Q: What does ML-r²SCAN give for (Ra,Sr)Ox-inserted amorphous SiO2/HfO2 (inserted cations: 75% Ra, 25% Sr) (remark: a learned potential made the glass; this method failed a lab check; the HfO2 is largely crystalline)?
A: The ΔVth is -1.187 V.

Q: What does ML-r²SCAN give for amorphous SiO2/HfO2 with an oxide layer of 75% Be and 25% Ho (remark: a learned potential made the glass; this method failed a lab check; the HfO2 is largely crystalline)?
A: The ΔVth is -0.066 V.

Task: estimate the ML-r²SCAN result for amorphous SiO2/HfO2 with an oxide layer of 75% V and 25% Ga (remark: a learned potential made the glass; this method failed a lab check; the HfO2 is largely crystalline).
Answer: ΔVth -0.105 V

Q: What does ML-r²SCAN give for (Sn,Tc)Ox-inserted amorphous SiO2/HfO2 (inserted cations: 75% Sn, 25% Tc) (remark: a learned potential made the glass; this method failed a lab check; the HfO2 is largely crystalline)?
A: The ΔVth is -0.068 V.

Q: What does ML-r²SCAN give for (Rb,Sc)Ox-inserted amorphous SiO2/HfO2 (inserted cations: 50% Rb, 50% Sc) (remark: a learned potential made the glass; this method failed a lab check; the HfO2 is largely crystalline)?
A: The ΔVth is -1.138 V.

Task: estimate the ML-r²SCAN result for amorphous SiO2/HfO2 with an oxide layer of Ho (remark: a learned potential made the glass; this method failed a lab check; the HfO2 is largely crystalline).
Answer: ΔVth -0.340 V

Q: What does ML-r²SCAN give for (Ba,Ti)Ox-inserted amorphous SiO2/HfO2 (inserted cations: 75% Ba, 25% Ti) (remark: a learned potential made the glass; this method failed a lab check; the HfO2 is largely crystalline)?
A: The ΔVth is -1.120 V.

Task: estimate the ML-r²SCAN result for (Ca,Zr)Ox-inserted amorphous SiO2/HfO2 (inserted cations: 50% Ca, 50% Zr) (remark: a learned potential made the glass; this method failed a lab check; the HfO2 is largely crystalline).
Answer: ΔVth -0.494 V

Task: estimate the ML-r²SCAN result for amorphous SiO2/HfO2 with an oxide layer of 50% Nd and 50% Gd (remark: a learned potential made the glass; this method failed a lab check; the HfO2 is largely crystalline).
Answer: ΔVth -0.525 V

Q: What does ML-r²SCAN give for (Ca,Ta)Ox-inserted amorphous SiO2/HfO2 (inserted cations: 75% Ca, 25% Ta) (remark: a learned potential made the glass; this method failed a lab check; the HfO2 is largely crystalline)?
A: The ΔVth is -0.703 V.

Task: estimate the ML-r²SCAN result for (Ag,Pm)Ox-inserted amorphous SiO2/HfO2 (inserted cations: 50% Ag, 50% Pm) (remark: a learned potential made the glass; this method failed a lab check; the HfO2 is largely crystalline).
Answer: ΔVth -0.860 V

Q: What does ML-r²SCAN give for (Mo,Ca)Ox-inserted amorphous SiO2/HfO2 (inserted cations: 75% Mo, 25% Ca) (remark: a learned potential made the glass; this method failed a lab check; the HfO2 is largely crystalline)?
A: The ΔVth is -0.419 V.

Task: estimate the ML-r²SCAN result for (Po,Ti)Ox-inserted amorphous SiO2/HfO2 (inserted cations: 75% Po, 25% Ti) (remark: a learned potential made the glass; this method failed a lab check; the HfO2 is largely crystalline).
Answer: ΔVth -0.826 V

Q: What does ML-r²SCAN give for (Be,Ra)Ox-inserted amorphous SiO2/HfO2 (inserted cations: 50% Be, 50% Ra) (remark: a learned potential made the glass; this method failed a lab check; the HfO2 is largely crystalline)?
A: The ΔVth is -0.669 V.

Task: estimate the ML-r²SCAN result for (La,Ta)Ox-inserted amorphous SiO2/HfO2 (inserted cations: 50% La, 50% Ta) (remark: a learned potential made the glass; this method failed a lab check; the HfO2 is largely crystalline).
Answer: ΔVth -0.363 V

Task: estimate the ML-r²SCAN result for (U,Ti)Ox-inserted amorphous SiO2/HfO2 (inserted cations: 75% U, 25% Ti) (remark: a learned potential made the glass; this method failed a lab check; the HfO2 is largely crystalline).
Answer: ΔVth -0.231 V

Q: What does ML-r²SCAN give for (Zr,W)Ox-inserted amorphous SiO2/HfO2 (inserted cations: 75% Zr, 25% W) (remark: a learned potential made the glass; this method failed a lab check; the HfO2 is largely crystalline)?
A: The ΔVth is -0.124 V.

Q: What does ML-r²SCAN give for amorphous SiO2/HfO2 with an oxide layer of 75% Li and 25% Nb (remark: a learned potential made the glass; this method failed a lab check; the HfO2 is largely crystalline)?
A: The ΔVth is -0.805 V.

Q: What does ML-r²SCAN give for amorphous SiO2/HfO2 with an oxide layer of 50% Ac and 50% La (remark: a learned potential made the glass; this method failed a lab check; the HfO2 is largely crystalline)?
A: The ΔVth is -0.630 V.

Task: estimate the ML-r²SCAN result for (Cs,Sr)Ox-inserted amorphous SiO2/HfO2 (inserted cations: 75% Cs, 25% Sr) (remark: a learned potential made the glass; this method failed a lab check; the HfO2 is largely crystalline).
Answer: ΔVth -2.056 V

Task: estimate the ML-r²SCAN result for (Ge,U)Ox-inserted amorphous SiO2/HfO2 at a cation dose of 3.6×10¹⁴ cm⁻² (50% Ge, 50% U) (remark: a learned potential made the glass; this method failed a lab check; the HfO2 is largely crystalline).
Answer: ΔVth -0.202 V

Q: What does ML-r²SCAN give for (Tl,Lu)Ox-inserted amorphous SiO2/HfO2 (inserted cations: 75% Tl, 25% Lu) (remark: a learned potential made the glass; this method failed a lab check; the HfO2 is largely crystalline)?
A: The ΔVth is -0.972 V.

Task: estimate the ML-r²SCAN result for amorphous SiO2/HfO2 with an oxide layer of 50% Cs and 50% Th (remark: a learned potential made the glass; this method failed a lab check; the HfO2 is largely crystalline).
Answer: ΔVth -1.159 V

Task: estimate the ML-r²SCAN result for (Be,Tm)Ox-inserted amorphous SiO2/HfO2 (inserted cations: 50% Be, 50% Tm) (remark: a learned potential made the glass; this method failed a lab check; the HfO2 is largely crystalline).
Answer: ΔVth -0.133 V

Task: estimate the ML-r²SCAN result for (In,W)Ox-inserted amorphous SiO2/HfO2 at a cation dose of 3.6×10¹⁴ cm⁻² (50% In, 50% W) (remark: a learned potential made the glass; this method failed a lab check; the HfO2 is largely crystalline).
Answer: ΔVth -0.205 V

Q: What does ML-r²SCAN give for amorphous SiO2/HfO2 with an oxide layer of 75% Th and 25% Te (remark: a learned potential made the glass; this method failed a lab check; the HfO2 is largely crystalline)?
A: The ΔVth is -0.497 V.

Task: estimate the ML-r²SCAN result for amorphous SiO2/HfO2 with an oxide layer of 75% Tb and 25% Te (remark: a learned potential made the glass; this method failed a lab check; the HfO2 is largely crystalline).
Answer: ΔVth -0.435 V

Task: estimate the ML-r²SCAN result for (Li,U)Ox-inserted amorphous SiO2/HfO2 (inserted cations: 50% Li, 50% U) (remark: a learned potential made the glass; this method failed a lab check; the HfO2 is largely crystalline).
Answer: ΔVth -0.594 V

Task: estimate the ML-r²SCAN result for (V,Dy)Ox-inserted amorphous SiO2/HfO2 (inserted cations: 75% V, 25% Dy) (remark: a learned potential made the glass; this method failed a lab check; the HfO2 is largely crystalline).
Answer: ΔVth -0.215 V

Q: What does ML-r²SCAN give for an amorphous SiO2/HfO2 stack with a layer of promethium oxide (remark: a learned potential made the glass; this method failed a lab check; the HfO2 is largely crystalline)?
A: The ΔVth is -0.546 V.

Q: What does ML-r²SCAN give for (Li,Nd)Ox-inserted amorphous SiO2/HfO2 (inserted cations: 75% Li, 25% Nd) (remark: a learned potential made the glass; this method failed a lab check; the HfO2 is largely crystalline)?
A: The ΔVth is -0.797 V.

Q: What does ML-r²SCAN give for an amorphous SiO2/HfO2 stack with a layer of actinium oxide (remark: a learned potential made the glass; this method failed a lab check; the HfO2 is largely crystalline)?
A: The ΔVth is -0.599 V.